Machine-learning estimates, not calculations

[estimated HSE06] β-Ga2O3, Y substituting for Ga adjacent to a single S atom replacing O (remark: shallow levels aren't counted): +2/0 charge-state transition energy above the VBM = 1.71 eV
[ML-predicted HSE06] rutile TiO2, As on Ti's site next to Ca on Ti's site: binding energy for As_Ti(+1) + Ca_Ti(-2) → As_Ti–Ca_Ti(-1) = 0.29 eV
[ML-predicted HSE06] α-quartz SiO2, niobium substituting for silicon beside substitutional gallium on the silicon sublattice: charge-conserving binding energy for Ga_Si(-1) + Nb_Si(0) → Ga_Si–Nb_Si(-1) = 0.11 eV
[ML-estimated HSE06] 4H-SiC (P63mc), Ge on Si's site next to interstitial H: binding energy (Fermi level at the conduction band's bottom) = -0.02 eV
[estimated r²SCAN] rutile GeO2, vanadium hopping between interstitial positions, charge state +4: migration barrier = 0.83 eV
[ML-estimated HSE06] monoclinic ZrO2 (P21/c), P_O-V_O pair (remark: shallow levels aren't counted): transition level for +7/+5 relative to the VBM = 1.78 eV
[estimated HSE06] alpha-Al2O3 (R-3c), C substituting for O next to Li replacing an Al atom (remark: shallow levels aren't counted): 0/-2 level, VBM-referenced = 4.1 eV
[estimated HSE06] monoclinic HfO2, complex of substitutional aluminum on the hafnium sublattice and a N_i interstitial: defect-pair binding energy for Al_Hf(-1) + N_i(+1) → Al_Hf–N_i(0) = 1.38 eV
[ML-predicted HSE06] zinc-blende BAs, nearest-neighbour pair of one Co atom in an interstitial position and As substituting for B: Fermi-level-dependent binding energy at mid-gap = 0.1 eV
[ML-estimated HSE06] rock-salt MgO, Zr on Mg's site next to Zr on Mg's site: neutral complex dissociation energy = 0.89 eV
[ML-HSE06] wurtzite AlN (P63mc), nearest-neighbor pair of N at an Al site and La at an Al site: equilibrium binding energy at the conduction band's bottom = 1.39 eV
[surrogate r2SCAN] Rh (Fm-3m), Cl_Rh with a neighbouring V_Rh, fcc: migration barrier = 1.31 eV
[ML-HSE06] YOF (R-3m), As interstitial in charge state -1, rhombohedral: migration barrier = 1.14 eV
[ML-predicted HSE06] ZB GaAs, Sn on Ga's site next to Y on Ga's site: binding energy (positive if they attract) (Sn_Ga(+1) + Y_Ga(0) → Sn_Ga–Y_Ga(+1)) = -0.01 eV
[surrogate HSE06] diamond, Ru on C's site next to interstitial N: charge-conserving binding energy for Ru_C(0) + N_i(0) → Ru_C–N_i(0) = 3.57 eV
[ML-estimated HSE06] wurtzite GaN, C on N's site next to interstitial Mn: binding energy (positive if they attract) (C_N(-1) + Mn_i(+1) → C_N–Mn_i(0)) = 1.15 eV
[surrogate HSE06] bulk 2H-WSe2, first-neighbour pair formed by the Li_W substitutional defect and W at an interstitial site (remark: shallow levels aren't counted): transition level for +1/0 relative to the VBM = 0.25 eV
[surrogate HSE06] orthorhombic Si2N2O, Ca substituting for Si paired with S on the O site (remark: shallow levels aren't counted): +3/+2 level relative to the VBM = 0.72 eV
[surrogate HSE06] HfZrO4 (Pc), Y_Zr substitutional defect in the first coordination shell of the Cu-on-Hf substitution, an ordered alloy (remark: shallow levels aren't counted): transition level above valence band (-1/-2) = 1.37 eV
[ML-estimated HSE06] cubic InP (F-43m), complex of Ta at an In site and an extra, interstitial F atom: binding energy, neutral complex from neutral partners = 1.54 eV
[estimated HSE06] germanium, substitutional Ga on the Ge site next to one O atom in an interstitial position: binding energy of the -1 complex = 0.12 eV
[ML-HSE06] wurtzite ZnO, +2 state of mobile interstitial Si: migration enthalpy = 1.05 eV
[ML-predicted HSE06] CuAu-I ordered InGaAs2 (P-4m2), V_Ga vacancy beside B replacing an In atom, an ordered alloy: complex binding energy with E_F at the conduction band's bottom = 0.03 eV
[ML-estimated HSE06] bixbyite In2O3, vacancy of O next to interstitial Cr (remark: shallow levels aren't counted): +3/+2 charge-state transition energy above the VBM = 1.48 eV
[ML-estimated HSE06] InGaZnO4 (P2/m), Al_Ga-Ga_O complex, an ordered alloy (remark: shallow levels aren't counted): +3/+1 ionization level above the VBM = 1.91 eV
[surrogate HSE06] zinc-blende GaSb, N on the Sb site beside B substituting for Ga (remark: shallow levels aren't counted): E(0/-2) − E_VBM = 0.53 eV
[ML-HSE06] rhombohedral LaAlO3 (R-3c), Ga on La's site next to Zn on Al's site (remark: shallow levels aren't counted): 0/-1 charge-state transition energy above the VBM = 0.79 eV
[ML-estimated HSE06] h-BN (P63/mmc), 1NN complex of a single In atom replacing B with Al on the B sublattice: binding energy (positive if they attract) (between neutral defects) = 0.05 eV
[estimated r2SCAN] YF3 (Pnma), interstitial Be atom in the +2 charge state, orthorhombic: migration enthalpy = 0.81 eV
[surrogate HSE06] zinc-blende SiGe (F-43m), O on Si's site next to P on Ge's site, an ordered alloy: binding energy (positive if they attract) (O_Si(-1) + P_Ge(+1) → O_Si–P_Ge(0)) = 1.29 eV
[ML-predicted HSE06] 2H-WS2, B on W's site next to O on S's site: charge-neutral pair binding energy = 0.16 eV
[ML-estimated HSE06] zinc-blende ZnS, diffusing Mo interstitials in the +4 charge state: rate-limiting migration barrier = 1.52 eV